Surrogate-model predictions for known or invented materials (not calculations)

| Compound | Space group | Method | Remark | Predicted band gap [eV] |
|---|---|---|---|---|
| Ni(HSO4)2 | P21/c | ML-HSE06 | - | 5.90 |
| Sc10Se6SiTe4Y | No. 99 | ML-HSE06 | - | 0.00 |
| Bi4P2Se3 | No. 164 | ML-GW (G₀W₀@r2SCAN) | - | 0.54 |
| KIn5AgHS11 | C2/c | ML-HSE06 | - | 1.86 |
| K2PbMnF6 | P21 | ML-HSE06 | - | 4.85 |
| Li2Ca3Cu2As4 | C2/m | ML-HSE06 | - | 0.00 |
| AcO6PaTh | No. 1 | ML-HSE06 | - | 4.82 |
| Bi2F4Se | No. 166 | ML-HSE06+D3 | - | 2.80 |
| RuSe4Ta | No. 8 | ML-HSE06 | - | 0.00 |
| N3O21Sm17 | No. 8 | ML-HSE06 | 4f levels left out | 3.43 |
| Pr2Sr2GeO7 | P-3m1 | ML-HSE06 | 4f levels left out | 4.78 |
| C7H14N4O5S | P1 | ML-HSE06 | - | 4.81 |
| GePbSeTe | No. 160 | ML-HSE06 | - | 0.70 |
| B12ClH12Tl3 | No. 166 | ML-HSE06 | - | 4.85 |
| NaO6SbSr3 | No. 167 | ML-DD-RSH-CAM with spin-orbit coupling | - | 6.58 |
| I2Sr2Te | No. 14 | ML-HSE06 | - | 3.48 |